Hf3RuAl3Ge2 (No. 189) by ML-r²SCAN -> interband part of Im ε(ω) at a photon energy of 1.5 eV 23
ScBi3 (No. 25) by ML-r²SCAN -> interband part of Im ε(ω) at a photon energy of 1.5 eV 39
Mg8AgAu2 (P21/c) by ML-r²SCAN -> interband part of Im ε(ω) at a photon energy of 1.5 eV 25
PdSn4 (No. 68) by ML-r²SCAN -> interband part of Im ε(ω) at a photon energy of 1.5 eV 49
BaCu2Ag4Zn (No. 166) by ML-r²SCAN -> interband part of Im ε(ω) at a photon energy of 1.5 eV 19
Lu2Mg2ScZn4Fe3 (P4mm) by ML-r²SCAN -> interband part of Im ε(ω) at a photon energy of 1.5 eV 23
LaCaZr3 (No. 63) by ML-r²SCAN -> interband part of Im ε(ω) at a photon energy of 1.5 eV 30
Hf2Co3Ni (R-3m) by ML-r²SCAN -> interband part of Im ε(ω) at a photon energy of 1.5 eV 37
MoCo9Si4 (No. 204) by ML-r²SCAN -> interband part of Im ε(ω) at a photon energy of 1.5 eV 34
LaHfAg2Sn2 (No. 156) by ML-r²SCAN -> interband part of Im ε(ω) at a photon energy of 1.5 eV 24
Cu2Ga5Au5 (No. 166) by ML-r²SCAN -> interband part of Im ε(ω) at a photon energy of 1.5 eV 30
CaLa5Si8Pd7Pt8 (No. 123) by ML-r²SCAN -> interband part of Im ε(ω) at a photon energy of 1.5 eV 16
MgPdAu6 (No. 187) by ML-r²SCAN -> interband part of Im ε(ω) at a photon energy of 1.5 eV 11
CaMg2Al (No. 139) by ML-r²SCAN -> interband part of Im ε(ω) at a photon energy of 1.5 eV 34
NbSiPt2 (No. 123) by ML-r²SCAN -> interband part of Im ε(ω) at a photon energy of 1.5 eV 26
Pt2AuZn3 (P4/mmm) by ML-r²SCAN -> interband part of Im ε(ω) at a photon energy of 1.5 eV 15
CaSc5Te6 (No. 12) by ML-r²SCAN+rVV10 -> interband part of Im ε(ω) at a photon energy of 1.5 eV 3.5
Be10Zn3Cu3 (No. 140) by ML-r²SCAN -> interband part of Im ε(ω) at a photon energy of 1.5 eV 22
ZrTa2Ge3 (Immm) by ML-r²SCAN -> interband part of Im ε(ω) at a photon energy of 1.5 eV 23
Ca2ScNi2 (No. 127) by ML-r²SCAN -> interband part of Im ε(ω) at a photon energy of 1.5 eV 23
Sc5Ta3Nb3N10 (No. 166) by ML-r²SCAN -> interband part of Im ε(ω) at a photon energy of 1.5 eV 20
YPdCu (No. 186) by ML-r²SCAN -> interband part of Im ε(ω) at a photon energy of 1.5 eV 17
Rh3NiZn4 (No. 115) by ML-r²SCAN -> interband part of Im ε(ω) at a photon energy of 1.5 eV 17
ScIr2O6 (P21/c) by ML-r²SCAN -> interband part of Im ε(ω) at a photon energy of 1.5 eV 8